The following values are all machine-learning estimates of the named functional's results, rather than calculations or measurements. Some random noise has been added.

The ML-predicted r2SCAN film-substrate work of separation (including relaxation, with the impurity remaining on the surface where it is more stable) for titanium nitride (001) on vanadium monoboride (111) (CrB type) with 0.58 ML of hydrogen where the two meet (remark: not checked against measurements) is 0.1 J/m^2.
Note that the ML-predicted HSE06 binding energy (positive if they attract) (between neutral defects) for cobalt substituting for aluminum adjacent to palladium at an interstitial site in AlAs is 0.5 eV.
In this work, the segregation energy for the manganese interstitial at the buried interface of terbium(III) oxide-covered silicon(001) (remark: an idealized interface; a learned potential made the glass) at the ML-predicted r2SCAN level is about -0.3 eV.
Evaluating the binding energy of the complex (energy released on pairing) for neutral pair from neutral constituents for a complex of Na at a substitutional site and Au at a substitutional site in diamond-cubic germanium with ML-predicted HSE06 gives 1.37 eV.
Estimated interface segregation energy (referenced to the dopant inside the semiconductor, negative if the best interface site attracts it) for scandium at an interstitial site at an interface site in the palladium/silicon(001) stack (remark: an idealized interface) (ML-predicted r2SCAN): -2.8 eV.
In ML-predicted r2SCAN, the minimum segregation energy (interface minus semiconductor interior, at the most favourable site) associated with substitutional selenium at the interface of AlLaO3 on germanium(001) (remark: an idealized interface; a learned potential made the glass) is about -1.89 eV.
Within the ML-predicted r2SCAN approximation, the segregation energy (minimum dopant energy over interface sites minus its energy within the semiconductor) for sulfur on a host lattice site placed at the barium monogermanide (relaxed from COD 2311050)-on-silicon(001) interface (remark: an idealized interface) takes the value -2.8 eV.
As for the Cu_Ge–Ni_Si pair in zinc-blende SiGe (ordered mixed crystal), the Eb (neutral defects, positive if bound) with ML-predicted HSE06 comes out at 0.7 eV.
Modelling the complex formed when the Au_i defect joins a vacant site bordered by four Sn in substitutional positions in diamond-cubic Ge (Fd-3m) (remark: all defects neutral) with ML-predicted HSE06, one finds that the binding energy of the added interstitial is about 3.14 eV.
The value we adopt for the ML-predicted HSE06 association energy for neutral defects (> 0 is attractive) of a complex of boron at the silicon position and niobium at the germanium position (B_Si–Nb_Ge) in zincblende Si0.5Ge0.5 (F-43m, no. 216, chemically ordered alloy) is about 1.8 eV.
Note that the ML-predicted r2SCAN bulk-to-interface transfer energy (dopant energy at the best interface site minus that in the semiconductor) for an extra ruthenium atom between lattice sites placed at the PdGa5-on-silicon(001) interface (remark: an idealized interface) is -1.4 eV.
In this work, the segregation energy (minimum dopant energy over interface sites minus its energy within the semiconductor) for indium substituting for Si at an interface site in the copper monotelluride/silicon(110) stack (remark: an idealized interface) at the ML-predicted r2SCAN level is -1.89 eV.
